triclinic AuAl$_{12}$Si$_{16}$P$_{3}$ (P1, No. 1); ML-r²SCAN; effective mass of holes 0.70 m0
monoclinic C$_{7}$H$_{7}$ClN$_{2}$ (Cc, No. 9); ML-r2SCAN+rVV10; effective mass of holes 7.1 m0
triclinic Rb$_{3}$NbTe$_{2}$Se$_{2}$ (P1, No. 1); ML-r2SCAN+rVV10; effective mass of holes 1.65 m0
ZrTiO3 (Pca21); ML-r2SCAN+U; effective mass of holes 4.7 m0
BaSnSb2S6 (P-1); ML-HSE06 with spin-orbit coupling where it matters, averaged at 300 K, over all directions; average effective mass of holes with the HSE06 hybrid functional 1.21 m0
orthorhombic RaMg$_{2}$S$_{3}$ (Immm, No. 71); ML-r2SCAN+rVV10; effective mass of holes 0.82 m0
BaPuO3 (Pnma); ML-r2SCAN+U; effective mass of holes 2.80 m0
monoclinic Ga$_{2}$Ni$_{3}$AgRuF$_{16}$ (P2$_{1}$, No. 4); ML-r2SCAN+U; effective mass of holes 22.0 m0
monoclinic YMo$_{2}$N$_{5}$ (P2$_{1}$/c, No. 14); an ML model of a calculation of effective masses (r2SCAN on HSE06's structure, without spin-orbit coupling); direction-averaged hole mass 1.90 m0
rhombohedral FeSn(RhO$_{3}$)$_{2}$ (R$\bar{3}$, No. 148); ML-r2SCAN+U; effective mass of holes 8.1 m0
orthorhombic Mg$_{2}$Mn$_{3}$Si$_{2}$Te$_{9}$ (Fmm2, No. 42); ML-r2SCAN+rVV10; effective mass of holes 1.21 m0
monoclinic PtSc$_{2}$S$_{4}$ (C2/c, No. 15); ML-r2SCAN+rVV10; effective mass of holes 0.96 m0
monoclinic Hf$_{8}$Te$_{7}$Se$_{32}$S (C2/m, No. 12); ML-r2SCAN+rVV10; effective mass of holes 0.82 m0
monoclinic Sr$_{3}$Ca$_{3}$CuNi$_{4}$O$_{15}$ (C2, No. 5); ML-r²SCAN; effective mass of holes 8.6 m0
rhombohedral FrZn$_{7}$Pb$_{2}$OF$_{13}$ (R3m, No. 160); ML-r²SCAN; effective mass of holes 3.4 m0
triclinic (C$_{6}$H$_{10}$N$_{2}$)Br$_{2}$ (P$\bar{1}$, No. 2); ML-r2SCAN+rVV10; effective mass of holes 4.3 m0
triclinic C$_{24}$Cs$_{20}$Cl$_{2}$O$_{2}$ (P$\bar{1}$, No. 2); ML-r2SCAN+rVV10; effective mass of holes 5.4 m0
tetragonal BaCaH$_{2}$Cl$_{2}$ (P4mm, No. 99); ML-r²SCAN; effective mass of holes 1.97 m0
tetragonal BaSrZnF$_{6}$ (P4$_{2}$/n, No. 86); ML-r²SCAN; effective mass of holes 6.6 m0
Zn5TeSeS3 (P4); ML-r²SCAN; effective mass of holes 0.64 m0
monoclinic RbNa$_{2}$Tl$_{3}$Cl$_{6}$ (C2/m, No. 12); ML-r2SCAN+rVV10; effective mass of holes 1.68 m0
Gd5Tl2In3Cl18F12 (C2); ML-r2SCAN+rVV10; effective mass of holes 4.4 m0
hexagonal C$_{5}$H$_{10}$F$_{2}$N$_{2}$ (P6$_{3}$, No. 173); ML-r2SCAN+rVV10; effective mass of holes 7.4 m0
GeSO4 (Pmn21); ML-r2SCAN+U; effective mass of holes 2.21 m0